ML-r2SCAN meta-GGA gives orthorhombic Mg4Sn7Pd4O6 (space group Pmn2_1, no. 31) a R(450 nm) of 43.8 %.

ML-r2SCAN meta-GGA gives cubic K2V4CuPbF20 (space group Fm-3m, no. 225) a R(450 nm) of 7.3 %.

ML-r2SCAN meta-GGA predicts that monoclinic Ca2Ni2InGe3 (space group Cm, no. 8) has a R(450 nm) of 45.8 %.

ML-r2SCAN meta-GGA gives tetragonal Pt4Sn2SiZn (space group I4/mmm, no. 139) a R(450 nm) of 57.2 %.

ML-r2SCAN meta-GGA gives hexagonal Mg3Sc3Sn3Te3Pd7 (space group P-6, no. 174) a R(450 nm) of 47.1 %.

ML-r2SCAN meta-GGA predicts that tetragonal In2Zn3Ge (space group P4/nmm, no. 129) has a R(450 nm) of 83.1 %.

ML-r2SCAN meta-GGA predicts that MgIrSn (space group I4/mmm) has a R(450 nm) of 42.8 %.

ML-r2SCAN meta-GGA gives Th3P2S (space group P-3m1) a R(450 nm) of 26.6 %.

ML-r2SCAN+rVV10 predicts that La2SnSb4 (space group P-4m2) has a R(450 nm) of 47.2 %.

ML-r2SCAN meta-GGA gives orthorhombic ScIr2Al10 (space group Cmcm, no. 63) a R(450 nm) of 58.6 %.

ML-r2SCAN meta-GGA predicts that rhombohedral In4Ag3Pt (space group R-3m, no. 166) has a R(450 nm) of 72.7 %.

ML-r2SCAN meta-GGA predicts that orthorhombic Sc2In3 (space group Fdd2, no. 43) has a R(450 nm) of 48.0 %.

ML-r2SCAN meta-GGA predicts that tetragonal Sm2Ru3Si5 (space group P4/mnc, no. 128) has a R(450 nm) of 44.6 %.

ML-r2SCAN meta-GGA predicts that tetragonal Y2Ir3PtSi4 (space group P-4m2, no. 115) has a R(450 nm) of 41.7 %.

ML-r2SCAN meta-GGA gives hexagonal Th7Os3 (space group P6_3mc, no. 186) a R(450 nm) of 59.0 %.

ML-r2SCAN meta-GGA gives orthorhombic Ca3Pt7Sn2 (space group Cmcm, no. 63) a R(450 nm) of 53.0 %.